Estimated by a model fitted to DFT

compound & functional & remark & work of separation [J/m²] \\
\hline
Pm-3n Mo₃Ge(110)/R-3c aluminum fluoride (11-20) stack & surrogate r²SCAN+rVV10 & this method failed a lab check: work of separation & 0.9 \\
Pm-3m YbPd(111)/Fm-3m dysprosium dihydride (111) stack & surrogate r²SCAN+rVV10 & - & 1.7 \\